These calculated values have been blurred a little, so none is exact

| Crystal | Symmetry | Case | Functional | Remark | Result |
|---|---|---|---|---|---|
| diamond cubic Si | Fd-3m | As on Si's site next to interstitial Ni | approximate hybrid DFT (HSE06) | As_Si–Ni_i(0) is lower with its parts further apart | Eb (EF at the CBM, positive means attraction) -0.05 eV |
| monoclinic HfO2 | P21/c | Ba on Hf's site next to Y on Hf's site | approximate hybrid DFT (HSE06) | Ba_Hf–Y_Hf(0) has rearranged away from the named sites; the host may rearrange around Ba_Hf–Y_Hf(0); Ba_Hf–Y_Hf(-1) has rearranged away from the named sites; the host may rearrange around Ba_Hf–Y_Hf(-1) | acceptor ionization energy (1-/0) 1.18 eV |
| α-alumina | - | vacancy–C complex (Va_O–C_Al) | approximate hybrid DFT (HSE06) | C_Al–v_O(-1) can rearrange into a lower defect; C_Al–v_O can rearrange into a lower defect | Eb ((C_Al-Va_O)′ from C_Al′ + Va_O^{×}, positive means attraction) 2.36 eV |
| 4H-SiC | P63mc | As on Si's site next to Mg on Si's site | approximate hybrid DFT (HSE06) | - | Eb ((As_Si-Mg_Si)^{•} from As_Si^{•} + Mg_Si^{×}, positive means attraction) 0.7 eV |